Estimates, from a fitted model

ML-estimated E_g [eV]
GeSb (germanium antimonide) 0.63
YTe0.95O0.45H0.2 1.54
Nd2Br5 1.48
CsSn2BiSe6 1.29
Ag3NbO4 2.18
Ca2SiSe4 2.82
KIn0.19Al0.81SnS4 2.83
PbK3Br5 3.71